Compound  Theory  Schottky barrier Φ_n [eV]
Al3Sc(111) on Sr-ended SrHfO3(010) (orthorhombic perovskite structure)  ML-r2SCAN+rVV10 with HSE06 band edges  1.60
La (111) coating on rock salt-type SrO (001)  ML-r2SCAN+rVV10 with HSE06 band edges  0.75
K (110) coating on sinoite-type Si2N2O (010)  ML-r2SCAN+rVV10 with HSE06 band edges  3.13
Pd (111) coating on rock salt-type NaCl (110)  ML-r2SCAN+rVV10 with HSE06 band edges  3.08
Nb(110) on YF3(010) (β-YF3 structure)  ML-r2SCAN+rVV10 with HSE06 band edges  3.25
Ce (001) coating on rock salt-type KBr (110)  ML-r2SCAN+rVV10 with HSE06 band edges  0.97
Sb (0001) coating on Hf-terminated orthorhombic perovskite-type SrHfO3 (101)  ML-r2SCAN+rVV10 with HSE06 band edges  3.44
Co (0001) coating on rutile-type SnO2 (110)  ML-r2SCAN+rVV10 with HSE06 band edges  -0.17
NiAl (110) coating on Sn-terminated orthorhombic perovskite-type CaSnO3 (010)  ML-r2SCAN+rVV10 with HSE06 band edges  1.05
CoAl (110) coating on TiO2-terminated cubic perovskite-type BaTiO3 (001)  ML-r2SCAN+rVV10 with HSE06 band edges  0.03
Ru (0001) coating on bismite-type Bi2O3 (−101)  ML-r2SCAN+rVV10 with HSE06 band edges  1.43
Mg (0001) coating on zircon-type ScPO4 (100)  ML-r2SCAN+rVV10 with HSE06 band edges  1.31
Mo(110) on ZnTiO3(0001) (ilmenite structure)  ML-r2SCAN+rVV10 with HSE06 band edges  1.08
Ir (111) coating on sinoite-type Si2N2O (010)  ML-r2SCAN+rVV10 with HSE06 band edges  4.55
Ir (111) coating on litharge-type PbO (001)  ML-r2SCAN+rVV10 with HSE06 band edges  0.80
CuAu (101) coating on γ-LiAlO2-type LiAlO2 (100)  ML-r2SCAN+rVV10 with HSE06 band edges  2.82
Nb (110) coating on sinoite-type Si2N2O (110)  ML-r2SCAN+rVV10 with HSE06 band edges  3.62
CoAl(110) on In2O3(110) (bixbyite structure)  ML-r2SCAN+rVV10 with HSE06 band edges  -0.42
Os (0001) coating on rock salt-type BaO (110)  ML-r2SCAN+rVV10 with HSE06 band edges  0.90
Sn (100) coating on ZrO2 (001) (tetragonal zirconia type)  ML-r2SCAN+rVV10 with HSE06 band edges  1.07
Ta (110) coating on calcite-type CaCO3 (10−14)  ML-r2SCAN+rVV10 with HSE06 band edges  2.81
Ir (001) coating on thortveitite-type Y2Si2O7 (111)  ML-r2SCAN+rVV10 with HSE06 band edges  2.97
Rh (001) coating on fluorite-type ThO2 (111)  ML-r2SCAN+rVV10 with HSE06 band edges  2.83
Cd (0001) coating on fluorite-type ThO2 (111)  ML-r2SCAN+rVV10 with HSE06 band edges  2.37